Approximate values from a learned model for real and hypothetical materials.

At the ML-r2SCAN+rVV10 level, amorphous Al45Mg34P19B2 oxynitride with 15% N (remark: a learned potential made the glass) shows a tensile modulus of 127 GPa.